Properties predicted by machine learning for possibly hypothetical materials (not calculations).

crystal	space group	system	theory	remark	result
Cd2GaLiSe4	I-4m2	S_Se	ML-HSE06	further charges may be stable	charge-state transition level (0/+1) referenced to the VBM 0.01 eV
BHf4N3	Cmcm	V_Hf^{0}, Hf-rich regime	ML-r2SCAN	-	ΔE_f 2.84 eV
CsTmSe2	P21/m	S on Se's site	ML-r2SCAN+rVV10 with HSE06 band edges	further charges may be stable; 4f levels left out	charge-state transition level (−1/0) referenced to the VBM 2.99 eV
Ca6Cu17O26Pt3	Cmmm	-	ML-r2SCAN	-	elastic shear modulus 43.2 GPa
Ca3Sr4	Immm	(011) facet	ML-r2SCAN	-	work function φ 2.65 eV
CoNi10PPt6W	P4/mmm	(111) surface	ML-r2SCAN	-	work function φ 4.90 eV
Al4Ca2CoGe2	I4/mmm	-	ML-r2SCAN	-	bulk modulus K 74 GPa
amorphous Ge30Si8Te62	-	-	ML-HSE06	a learned potential made the glass	estimated band gap (tail states excluded) 1.30 eV
Ga2Ni3Sc	P63/mmc	-	ML-r2SCAN	-	bulk modulus K 145 GPa
GeMnTb	Pnma	(111) facet	an ML model of the study of adsorption in HSE06 (starting from r2SCAN's structures)	-	adsorption energy E_ads of O at the HSE06 level -2.33 eV
Li10S13Se4	I4mm	-	ML-r2SCAN	-	hole effective mass 1.63 m0
interface of LaAl0.25Sc0.75O3 with NaTa0.25Sb0.75O3, coherently strained to (001)-oriented NaNbO3	-	-	an ML model of a dielectric-dependent hybrid + spin-orbit coupling	this method failed a lab check	band offset VBM(LaAl0.25Sc0.75O3) − VBM(NaTa0.25Sb0.75O3) 0.80 eV
Hf4N5Sr	Immm	-	ML-r2SCAN	-	estimated band gap E_g 0.00 eV
Ca2O4Pt	Cmmm	(130) facet	ML-r2SCAN	-	surface energy σ 1.04 J/m²
two-layer MgHCl slab	-	-	ML-r2SCAN+rVV10	this method failed a lab check	reversible work of separation per unit interface area 0.262 J/m²
MnPd2Si3Y3	P4/nmm	-	ML-PBEsol	-	formation energy from the elements -0.84 eV per atom
interface of barium titanate with La0.5Y0.5ScO3, coherently strained to (001)-oriented Ba0.5Pb0.5TiO3	-	-	an ML model of a dielectric-dependent hybrid + spin-orbit coupling	this method failed a lab check	band offset VBM(BaTiO3) − VBM(La0.5Y0.5ScO3) 0.27 eV
MgS (magnesium monosulfide)	P63mc	(21-30) facet	ML-r2SCAN	-	surface energy σ 0.67 J/m²
BeP2O6 (beryllium polyphosphate)	C2/c	-	ML-r2SCAN+rVV10	-	bulk modulus K 64 GPa
amorphous As66La34 oxynitride with 12% N	-	-	ML-r2SCAN	a learned potential made the glass	energy of formation per atom -2.32 eV per atom
amorphous Ni oxynitride with 16% N	-	-	ML-r2SCAN	a learned potential made the glass	low-frequency dielectric constant 13.3
Im-3m Li(110) on Pmn21 AgCd2GaS4(100)	-	-	ML-r2SCAN+rVV10	this method failed a lab check	work of separation (WoS) 1.75 J/m²
bismuth ferrite (11-20)/AlInAs2 (112) [zincblende (110)] interface	-	-	ML-r2SCAN+rVV10 with HSE06 band edges	-	band offset VBM(BiFeO3) − VBM(AlInAs2) -2.09 eV
Al0.77Bi0.23O1.5 glass	-	-	ML-r2SCAN with HSE06's shift	a learned potential made the glass; this method failed a lab check	estimated optical band gap (Tauc) 4.17 eV